Estimates for ideal, clean interfaces

At the ML-r²SCAN+rVV10 level, rhombohedral Ti2O3 (0001) on a cubic YPt3 (111) substrate shows a work of separation of 2.7 J/m². According to ML-r²SCAN+rVV10, tetragonal CrO2 (100) on a TiO2 (110) [P42/mnm] substrate (remark: this method failed a lab check: work of separation) has a work of separation of 1.1 J/m². According to ML-r²SCAN+rVV10, cubic TiN (100) on a pyrite-type PdSb2 (100) substrate has a work of separation of 1.1 J/m². According to ML-r²SCAN+rVV10, the Ni (111)/NbSi2 (11−21) (C40 type) interface (remark: this method has passed no lab check, and failed one on pairs that react) has a work of separation of 4.4 J/m². At the ML-r²SCAN+rVV10 level, Pu2C3-type Y2C3 (110) on a cubic AlAs (110) substrate (remark: this method failed a lab check: work of separation) shows a work of separation of 1.7 J/m². According to ML-r²SCAN+rVV10, cubic Ca (111) on an orthorhombic Ti9Se2 (100) substrate has a work of separation of 1.8 J/m². At the ML-r²SCAN+rVV10 level, orthorhombic MoP2 (010) on a hexagonal Zr (10-10) substrate shows a work of separation of 4.9 J/m². At the ML-r²SCAN+rVV10 level, Sn(100) on SrSnO3(001) (orthorhombic perovskite structure) (remark: this method failed a lab check: a work of adhesion's change between two substrates) shows a work of separation of 1.2 J/m². At the ML-r²SCAN+rVV10 level, cubic SrHg (100) on a monoclinic NdSe2 (100) substrate (remark: this method failed a lab check: work of separation) shows a work of separation of 1.3 J/m². At the ML-r²SCAN+rVV10 level, hexagonal Hf3Al3C5 (0001) on a hexagonal InGaO3 (0001) substrate (remark: this method failed a lab check: work of separation) shows a work of separation of 2.8 J/m². At the ML-r²SCAN+rVV10 level, Fm-3m GdSb(100) on I4/m Ta4N5(001) shows a work of separation of 1.8 J/m². At the ML-r²SCAN+rVV10 level, L12 VIr3 (110) on a GaSe (0001) [P63/mmc] substrate (remark: this method failed a lab check: work of separation) shows a work of separation of 1.3 J/m². According to ML-r²SCAN+rVV10, cubic VN (100) on a TaN (10-10) [P-62m] substrate has a work of separation of 3.6 J/m². At the ML-r²SCAN+rVV10 level, Imm2 Cu2SnTe3(010) on C2/c SrSiO3(100) (remark: this method failed a lab check: work of separation) shows a work of separation of 0.5 J/m². According to ML-r²SCAN+rVV10, P42/mnm TaO2(110) on R-3m NaTmS2(0001) (remark: this method failed a lab check: work of separation) has a work of separation of 0.5 J/m². According to ML-r²SCAN+rVV10, P63/mmc InGaO3(0001) on P63mc ZnO(11-20) has a work of separation of 1.8 J/m².